Surrogate-model predictions

estimated r2SCAN+rVV10 predicts that the Im-3m chromium(100)/P-6m2 tungsten carbide (10-11) interface has a work of separation per unit area of 4.51 J/m^2. estimated r2SCAN+rVV10 predicts that the P63/mmc beryllium(0001)/P6/mmm LaZn5(10-10) interface has a work of separation per unit area of 2.47 J/m^2. estimated r2SCAN+rVV10 predicts that I41/amd MoB(001) on Pmmn Cu3Al(100) has a work of separation per unit area of 3.88 J/m^2. estimated r2SCAN+rVV10 predicts that I4/mcm Co2B(101) on Fm-3m Pt(110) has a work of separation per unit area of 4.99 J/m^2.